Machine-learning estimates, not calculations

Cu(001) on ZnTiO3(0001) (ilmenite structure); ML-predicted r2SCAN+rVV10 (remark: this method failed a lab check: a work of adhesion's change between two substrates); separation work: 1.26 J/m^2
Fd-3m LaNi2(100) on Pnma TiSi(110); ML-predicted r2SCAN+rVV10; ideal work of separation (W_sep): 3.08 J/m^2
hexagonal YCo₅(11-21)/cubic Ir(111) interface; ML-predicted r2SCAN+rVV10; ideal work of separation (W_sep): 4.71 J/m^2
hexagonal Zr(0001)/W(100) (Im-3m) interface; ML-predicted r2SCAN+rVV10; ideal work of separation (W_sep): 5.41 J/m^2
Pm-3m HfRu(110) on Pm-3m Ti3AlN(100); ML-predicted r2SCAN+rVV10; ideal work of separation (W_sep): 3.6 J/m^2
cubic ThTe(110)/cubic Nb₃Au(110) interface; ML-predicted r2SCAN+rVV10; ideal work of separation (W_sep): 2.77 J/m^2
orthorhombic Ag₂BaSnS₄(010)/tetragonal LaOF(101) interface; ML-predicted r2SCAN+rVV10; ideal work of separation (W_sep): 0.53 J/m^2
cubic NaI(110)/cubic ZnS(110) interface; ML-predicted r2SCAN+rVV10; ideal work of separation (W_sep): 0.36 J/m^2
hexagonal Zr₂InN(10-10)/cubic LiTl(110) interface; ML-predicted r2SCAN+rVV10; ideal work of separation (W_sep): 1.34 J/m^2
tetragonal KAlF₄(001)/orthorhombic K₂PtS₂(001) interface; ML-predicted r2SCAN+rVV10; ideal work of separation (W_sep): 0.77 J/m^2
Fm-3m ThGe(100) on P63/mmc Ti(0001); ML-predicted r2SCAN+rVV10; ideal work of separation (W_sep): 2.91 J/m^2
P63/mmc Ti2GaN(0001) on P63/mmc Be(0001); ML-predicted r2SCAN+rVV10; ideal work of separation (W_sep): 4.56 J/m^2
cubic YNiSb(100)/cubic Na₃OCl(100) interface; ML-predicted r2SCAN+rVV10; ideal work of separation (W_sep): 1.53 J/m^2
hexagonal Ni₃N(10-11)/cubic Xe(110) interface; ML-predicted r2SCAN+rVV10 (remark: this method failed a lab check: work of separation); ideal work of separation (W_sep): 0.34 J/m^2
rhombohedral Pt₂Te₃(0001)/cubic Co₂MnSi(110) interface; ML-predicted r2SCAN+rVV10; ideal work of separation (W_sep): 1.38 J/m^2
tetragonal Zr₂Ni(110)/orthorhombic W₂C(010) interface; ML-predicted r2SCAN+rVV10; ideal work of separation (W_sep): 5.05 J/m^2
I4/mmm MoSi2(001) on Fm-3m NaI(100); ML-predicted r2SCAN+rVV10 (remark: this method failed a lab check: work of separation); ideal work of separation (W_sep): 0.44 J/m^2
orthorhombic W₂C(111)/cubic MgTe₂(100) interface; ML-predicted r2SCAN+rVV10 (remark: this method failed a lab check: work of separation); ideal work of separation (W_sep): 2.12 J/m^2
cubic Pd(111)/cubic PbF₂(111) interface; ML-predicted r2SCAN+rVV10 (remark: this method failed a lab check: work of separation); ideal work of separation (W_sep): 0.8 J/m^2
cubic V₃Si(100)/cubic LaP(100) interface; ML-predicted r2SCAN+rVV10 (remark: this method failed a lab check: work of separation); ideal work of separation (W_sep): 2.04 J/m^2
Fm-3m PaN(100) on I41md TaP(001); ML-predicted r2SCAN+rVV10; ideal work of separation (W_sep): 3.03 J/m^2
cubic TbAs(100)/hexagonal MoSe₂(0001) interface; ML-predicted r2SCAN+rVV10 (remark: this method failed a lab check: work of separation); ideal work of separation (W_sep): 0.42 J/m^2
cubic LiGa(111)/cubic Rh₂P(111) interface; ML-predicted r2SCAN+rVV10; ideal work of separation (W_sep): 1.99 J/m^2
cubic LaSn₃(100)/cubic Nb₃Pt(100) interface; ML-predicted r2SCAN+rVV10; ideal work of separation (W_sep): 2.99 J/m^2
monoclinic CoGe(100)/cubic Ir(111) interface; ML-predicted r2SCAN+rVV10; ideal work of separation (W_sep): 3.88 J/m^2
cubic ScN(100)/cubic AgI(100) interface; ML-predicted r2SCAN+rVV10; ideal work of separation (W_sep): 0.6 J/m^2
cubic HoMg(110)/rhombohedral AgScO₂(01-12) interface; ML-predicted r2SCAN+rVV10 (remark: this method failed a lab check: work of separation); ideal work of separation (W_sep): 2.9 J/m^2
Fm-3m Cu(100) on P4/mmm K2PtCl4(201); ML-predicted r2SCAN+rVV10 (remark: this method failed a lab check: work of separation); ideal work of separation (W_sep): 0.43 J/m^2
cubic Pd₁₃Te₃(111)/orthorhombic GeSe(100) interface; ML-predicted r2SCAN+rVV10 (remark: this method failed a lab check: work of separation); ideal work of separation (W_sep): 1.76 J/m^2
rhombohedral Sb₂TeSe₂(0001)/monoclinic Te₂O₅(001) interface; ML-predicted r2SCAN+rVV10; ideal work of separation (W_sep): 0.26 J/m^2
Pnma BaCO3(001) on R-3 MgPSe3(0001); ML-predicted r2SCAN+rVV10; ideal work of separation (W_sep): 0.27 J/m^2
orthorhombic Hf₃AlN(010)/hexagonal TiSe(10-10) interface; ML-predicted r2SCAN+rVV10; ideal work of separation (W_sep): 2.36 J/m^2